Neural-network predictions for real and hypothetical materials (not first-principles results):

At the ML-DFT (r2SCAN) level, Mn2OS (I-42d) shows a hole effective mass m_p* of 3.07 m₀.
At the ML-HSE06+SOC level, AlAs0.6875Sb0.3125/In0.75Ga0.25P0.625Sb0.375 on InP(001) (remark: this method failed a lab check) shows a conduction-band offset (In0.75Ga0.25P0.625Sb0.375 minus AlAs0.6875Sb0.3125) of -0.41 eV.
At the ML-DFT (r2SCAN) level, Pt5TaTi4 (P4/mmm, no. 123) shows a rigidity modulus of 104 GPa.
At the ML-DFT (r2SCAN) level, the (0001) surface of TbGa3 (P63/mmc) shows a surface energy of 1.17 J m-2.
According to ML-DFT (r2SCAN), Zn3Al9Si (R-3, no. 148) has a ΔE_f of 0.09 eV per atom.
According to ML-DFT (r2SCAN), TiMn6O8 (Fm-3m, no. 225) has a hole effective mass m_p* of 2.18 m₀.
According to ML-r2SCAN and PBEsol+U, Ta2Ti22O49 (Pmm2, no. 25) has a static ε_r of 84.
At the ML-DFT (r2SCAN) level, ReBaO4(101) surface (I41/a, no. 88) shows a surface energy of 0.47 J m-2.
According to ML-hybrid DFT (HSE06), Al4Ta3ZrMg6SbO24 (P21/c, no. 14) has a high-frequency dielectric constant of 3.69.
According to ML-DFT (r2SCAN), La4ZrN5 (I4) has an estimated band-gap energy of 0.00 eV.
At the ML-hybrid DFT (HSE06) level, AlSr5BaAs5 (R-3, no. 148) shows an estimated band-gap energy of 1.54 eV.
At the ML-DFT (r2SCAN) level, MgSiAsP (C2) (remark: without LO-TO splitting) shows a highest Γ-point phonon frequency of 459 1/cm.